1. MgCd<sub>3</sub>Te<sub>4</sub> in P-43m, Sb<sub>Te</sub> defect: an ML model of the study of a defect (r2SCAN+rVV10, against HSE06's band edges, with one trapped carrier's self-interaction removed) (remark: further charges may be stable) E<sub>f</sub>(defect) at E<sub>F</sub> = (E<sub>V</sub> + E<sub>C</sub>)/2 for the most favorable chemical potentials 0.77 eV
2. PtSnO<sub>4</sub> in Cmmm, H<sub>i</sub> defect, under the most favorable growth conditions for the defect: ML-r2SCAN with HSE06 band edges (remark: further charges may be stable) defect formation energy with E<sub>F</sub> halfway between the VBM and CBM 0.34 eV
3. HfSn2O6 in Pmn21, Cd on Hf's site: an ML model of the study of a defect (r2SCAN, against HSE06's band edges) (remark: further charges may be stable) E<sub>f</sub>(defect) at E<sub>F</sub> = (E<sub>V</sub> + E<sub>C</sub>)/2 for the most favorable chemical potentials 3.04 eV
4. LaPtSb in F-43m, F<sub>i</sub> defect, under the most favorable growth conditions for the defect: ML-r2SCAN with HSE06 band edges (remark: further charges may be stable) defect formation energy with E<sub>F</sub> halfway between the VBM and CBM 1.11 eV
5. titanite-type CaAlTaO<sub>5</sub>, Ti<sub>Ta</sub> defect, under the most favorable growth conditions for the defect: ML-r2SCAN with HSE06 band edges (remark: further charges may be stable) defect formation energy with E<sub>F</sub> halfway between the VBM and CBM 0.34 eV
6. Li<sub>9</sub>Cd<sub>8</sub>Ga<sub>7</sub>SiTe<sub>4</sub>S<sub>21</sub> in Pca2<sub>1</sub>, Cd<sub>Li</sub> defect, under the most favorable growth conditions for the defect: ML-r2SCAN with HSE06 band edges (remark: further charges may be stable) defect formation energy with E<sub>F</sub> halfway between the VBM and CBM 0.00 eV
7. Al2HfSe5 in C2/m, Se vacancy, in the growth that favours it most: ML-r2SCAN+rVV10 with HSE06 band edges (remark: further charges may be stable) defect formation energy with E<sub>F</sub> halfway between the VBM and CBM 1.13 eV
8. anosovite-type Ta<sub>3</sub>N<sub>5</sub>, Ni<sub>i</sub> defect: an ML model of the study of a defect (r2SCAN, against HSE06's band edges) (remark: further charges may be stable) E<sub>f</sub>(defect) at E<sub>F</sub> = (E<sub>V</sub> + E<sub>C</sub>)/2 for the most favorable chemical potentials 0.55 eV